# Neural-network predictions for materials that may not exist (not simulated directly)

At the ML-r2SCAN level, BeEu2RhO5 [Immm] shows a bulk modulus of 170 GPa. At the ML-r2SCAN level, the (100) facet of AlSnAs [Imm2] shows an adsorption energy of H by r2SCAN of -0.07 eV.